Machine-learning estimates, not calculations

{"formula": "F-43m VFeSb(100) on Fm-3m Rb2O(111)", "xc": "estimated r2SCAN+rVV10", "work of separation [J/m²]": 1.13}
{"formula": "tetragonal NbPd3(101)/hexagonal Tl(10-11) interface", "xc": "estimated r2SCAN+rVV10", "work of separation [J/m²]": 2.4}
{"formula": "Fm-3m Ni(111) on P-3m1 BaMg2Sb2(0001)", "xc": "estimated r2SCAN+rVV10", "remark": "this method failed a lab check: work of separation", "work of separation [J/m²]": 1.95}
{"formula": "Fm-3m MnO(100) on I4/mmm Ba2HfS4(001)", "xc": "estimated r2SCAN+rVV10", "work of separation [J/m²]": 0.69}
{"formula": "baddeleyite-structured ZrO2(111)/TiAl(101) interface", "xc": "estimated r2SCAN+rVV10", "remark": "this method failed a lab check: a work of adhesion's change between two substrates", "work of separation [J/m²]": 1.77}
{"formula": "cubic GaP(100)/hexagonal MoS2(0001) interface", "xc": "estimated r2SCAN+rVV10", "work of separation [J/m²]": 0.3}
{"formula": "cubic CoSi2(110)/cubic AuZn(111) interface", "xc": "estimated r2SCAN+rVV10", "work of separation [J/m²]": 2.26}
{"formula": "orthorhombic Ba2ZnSb2(011)/cubic BN(110) interface", "xc": "estimated r2SCAN+rVV10", "work of separation [J/m²]": 0.57}
{"formula": "Hf(0001) on Ta2B(101) (CuAl2 structure)", "xc": "estimated r2SCAN+rVV10", "remark": "this method has passed no lab check, and failed one on pairs that react", "work of separation [J/m²]": 4.55}
{"formula": "Fm-3m YH2(110) on Pnma Sr2Ge(100)", "xc": "estimated r2SCAN+rVV10", "remark": "this method failed a lab check: work of separation", "work of separation [J/m²]": 1.27}
{"formula": "cubic RuAl(110)/tetragonal Mo3B2(201) interface", "xc": "estimated r2SCAN+rVV10", "work of separation [J/m²]": 5.17}
{"formula": "cubic La(100)/hexagonal AlTi4N3(0001) interface", "xc": "estimated r2SCAN+rVV10", "work of separation [J/m²]": 2.64}